Task: estimate the ML-r²SCAN result for B2BaNi5 in Immm, orthorhombic.
Answer: shear modulus of elasticity 59 GPa

Task: estimate the ML-r²SCAN result for a CaRhZn(112) slab in Cmcm, orthorhombic.
Answer: workfunction 3.32 eV

Task: estimate the ML-r²SCAN result for Ba3HfCrSn2Au8 in P4/mmm.
Answer: B0 70 GPa

Task: estimate the ML-HSE06 result for La3BeTiS7 in P63.
Answer: ε∞ 6.55

Q: What does ML-r2SCAN+rVV10 give for BaC3W in P6/mmm, hexagonal?
A: The shear modulus of elasticity is 73 GPa.

Q: What does ML-r2SCAN+rVV10 with HSE06 band edges give for the interface between TiAl(101) and BeAl2O4(100)?
A: The n-SBH is 4.45 eV.

Q: What does ML-r2SCAN+rVV10 give for BaRhSi in P4/nmm?
A: The ΔEf is -0.83 eV/atom.

Q: What does ML-r²SCAN give for RbHgAsO4 in P-1?
A: The hole mass is 4.1 m_0.